Machine-learning estimates, not calculations

crystal; functional; remark; work of separation [J/m2]
Ba(110) on NaCl(001) (rock salt structure); estimated r2SCAN+rVV10; this method failed a lab check: a work of adhesion's change between two substrates; 0.27